{"compound": "monoclinic Ti₂PtSn", "space_group": "P2₁/m", "method": "ML-r²SCAN", "permittivity at 633 nm (ε2)": 20}
{"compound": "tetragonal Co₃Ni", "space_group": "I4/mmm", "method": "ML-r²SCAN", "permittivity at 633 nm (ε2)": 23}
{"compound": "monoclinic Pr₂Zr₂FeB₁₁", "space_group": "Pc", "method": "ML-r²SCAN", "permittivity at 633 nm (ε2)": 16}
{"compound": "orthorhombic Sr₂Pt₄Ga₃", "space_group": "Cmce", "method": "ML-r²SCAN", "permittivity at 633 nm (ε2)": 15}
{"compound": "tetragonal Ba₄PbP", "space_group": "P4/mmm", "method": "ML-r2SCAN+rVV10", "permittivity at 633 nm (ε2)": 7}
{"compound": "trigonal La₈Ga₉Sn₉Pd₁₄", "space_group": "P3m1", "method": "ML-r²SCAN", "permittivity at 633 nm (ε2)": 17}
{"compound": "orthorhombic PdRh₆Au₂", "space_group": "Amm2", "method": "ML-r²SCAN", "permittivity at 633 nm (ε2)": 25}
{"compound": "trigonal Mg₄Ti₃Al₄P₃", "space_group": "P3̄m1", "method": "ML-r²SCAN", "permittivity at 633 nm (ε2)": 20}